interface of ZnCdSe (43.75% Zn) with Al₀.₆₂₅Ga₀.₃₇₅As₀.₆₂₅Sb₀.₃₇₅, coherently strained to (001)-oriented In₀.₆₂₅Al₀.₃₇₅As by ML-HSE06 with spin–orbit coupling (remark: this method failed a lab check) → conduction band discontinuity ΔE_c (positive if higher in the second layer) 0.82 eV
Al0.375Ga0.625As/Al0.25Ga0.75As0.4375P0.5625 on InP(001) by ML-HSE06 with spin–orbit coupling (remark: this method failed a lab check) → conduction band discontinuity ΔE_c (positive if higher in the second layer) -0.03 eV
In0.125Al0.25Ga0.625P0.125Sb0.875/GaSb on GaSb(001) by ML-HSE06 with spin–orbit coupling (remark: this method failed a lab check) → conduction band discontinuity ΔE_c (positive if higher in the second layer) -0.09 eV
interface of AlAsSb (37.5% Sb) with InAs, coherently strained to (001)-oriented In₀.₄₃₇₅Ga₀.₅₆₂₅As by ML-HSE06 with spin–orbit coupling (remark: this method failed a lab check) → conduction band discontinuity ΔE_c (positive if higher in the second layer) -0.98 eV
interface of GaAsSb (31.25% Sb) with Zn₀.₀₆₂₅Mg₀.₉₃₇₅S₀.₇₅Se₀.₂₅, coherently strained to (001)-oriented GaAs by ML-HSE06 with spin–orbit coupling (remark: this method failed a lab check) → conduction band discontinuity ΔE_c (positive if higher in the second layer) 0.36 eV
interface of InGaP (43.75% In) with SiGe (84.375% Ge), coherently strained to (001)-oriented GaAs by ML-HSE06 with spin–orbit coupling (remark: this method failed a lab check) → conduction band discontinuity ΔE_c (positive if higher in the second layer) -0.18 eV
ZnO/Mg0.0625Zn0.9375O on GaN(0001) by ML-HSE06 with spin–orbit coupling (remark: this method failed a lab check) → conduction band discontinuity ΔE_c (positive if higher in the second layer) 0.08 eV
In0.3125Ga0.6875As/In0.375Al0.625As on GaAs(001) by ML-HSE06 with spin–orbit coupling (remark: this method failed a lab check) → conduction band discontinuity ΔE_c (positive if higher in the second layer) 0.54 eV
interface of InAlP (18.75% In) with GaAs, coherently strained to (110)-oriented GaAs by ML-HSE06 with spin–orbit coupling (remark: this method failed a lab check) → conduction band discontinuity ΔE_c (positive if higher in the second layer) 0.04 eV
interface of In₀.₁₂₅Al₀.₇₅Ga₀.₁₂₅As with In₀.₅Al₀.₅As₀.₁₈₇₅P₀.₈₁₂₅, coherently strained to (001)-oriented GaAs by ML-HSE06 with spin–orbit coupling (remark: this method failed a lab check) → conduction band discontinuity ΔE_c (positive if higher in the second layer) -0.04 eV
In0.25Al0.375Ga0.375P/In0.4375Al0.125Ga0.4375P on GaAs(001) by ML-HSE06 with spin–orbit coupling (remark: this method failed a lab check) → conduction band discontinuity ΔE_c (positive if higher in the second layer) 0.18 eV
interface of In₀.₀₆₂₅Al₀.₃₁₂₅Ga₀.₆₂₅As with In₀.₆₂₅Al₀.₃₁₂₅Ga₀.₀₆₂₅As₀.₇₅P₀.₂₅, coherently strained to (001)-oriented In₀.₅Al₀.₅As by ML-HSE06 with spin–orbit coupling (remark: this method failed a lab check) → conduction band discontinuity ΔE_c (positive if higher in the second layer) -0.10 eV
In0.1875Ga0.8125Sb/Al0.5625Ga0.4375As0.3125Sb0.6875 on InAs(001) by ML-HSE06 with spin–orbit coupling (remark: this method failed a lab check) → conduction band discontinuity ΔE_c (positive if higher in the second layer) 0.32 eV
interface of SiGe (65.625% Ge) with SiSn (9.375% Sn), coherently strained to (001)-oriented Si₀.₅Ge₀.₅ by ML-HSE06 with spin–orbit coupling (remark: this method failed a lab check) → conduction band discontinuity ΔE_c (positive if higher in the second layer) -0.34 eV
interface of AlAsP (56.25% P) with GaAsP (50% P), coherently strained to (001)-oriented Si₀.₅Ge₀.₅ by ML-HSE06 with spin–orbit coupling (remark: this method failed a lab check) → conduction band discontinuity ΔE_c (positive if higher in the second layer) 0.47 eV
interface of MgSe with In₀.₅₆₂₅Al₀.₄₃₇₅As₀.₇₅Sb₀.₂₅, coherently strained to (110)-oriented MgSe by ML-HSE06 with spin–orbit coupling (remark: this method failed a lab check) → conduction band discontinuity ΔE_c (positive if higher in the second layer) -0.43 eV
interface of In₀.₁₂₅Ga₀.₈₇₅As₀.₁₂₅Sb₀.₈₇₅ with Zn₀.₄₃₇₅Cd₀.₃₁₂₅Mg₀.₂₅S₀.₁₂₅Se₀.₈₇₅, coherently strained to (110)-oriented InP by ML-HSE06 with spin–orbit coupling (remark: this method failed a lab check) → conduction band discontinuity ΔE_c (positive if higher in the second layer) -0.25 eV
Si0.59375Ge0.40625/In0.4375Al0.3125Ga0.25P on GaAs0.875P0.125(001) by ML-HSE06 with spin–orbit coupling (remark: this method failed a lab check) → conduction band discontinuity ΔE_c (positive if higher in the second layer) 0.42 eV
interface of GaPSb (31.25% Sb) with ZnSSe (93.75% Se), coherently strained to (001)-oriented GaAs by ML-HSE06 with spin–orbit coupling (remark: this method failed a lab check) → conduction band discontinuity ΔE_c (positive if higher in the second layer) -0.23 eV
interface of GaP with AlGaAs (12.5% Al), coherently strained to (001)-oriented GaAs by ML-HSE06 with spin–orbit coupling (remark: this method failed a lab check) → conduction band discontinuity ΔE_c (positive if higher in the second layer) 0.06 eV
interface of In₀.₅Al₀.₁₂₅Ga₀.₃₇₅As with GaAsSb (93.75% Sb), coherently strained to (110)-oriented Ge by ML-HSE06 with spin–orbit coupling (remark: this method failed a lab check) → conduction band discontinuity ΔE_c (positive if higher in the second layer) 0.19 eV
interface of Cd₀.₄₃₇₅Mg₀.₅₆₂₅S₀.₉₃₇₅Se₀.₀₆₂₅ with In₀.₁₂₅Ga₀.₈₇₅As₀.₈₁₂₅P₀.₁₈₇₅, coherently strained to (001)-oriented InP by ML-HSE06 with spin–orbit coupling (remark: this method failed a lab check) → conduction band discontinuity ΔE_c (positive if higher in the second layer) -0.36 eV
interface of In₀.₃₁₂₅Ga₀.₆₈₇₅As₀.₇₅Sb₀.₂₅ with CdMgSe (56.25% Cd), coherently strained to (001)-oriented GaAs₀.₄₃₇₅Sb₀.₅₆₂₅ by ML-HSE06 with spin–orbit coupling (remark: this method failed a lab check) → conduction band discontinuity ΔE_c (positive if higher in the second layer) 0.28 eV
interface of In₀.₆₂₅Al₀.₃₇₅As₀.₇₅Sb₀.₂₅ with InGaSb (37.5% In), coherently strained to (001)-oriented GaSb by ML-HSE06 with spin–orbit coupling (remark: this method failed a lab check) → conduction band discontinuity ΔE_c (positive if higher in the second layer) 0.27 eV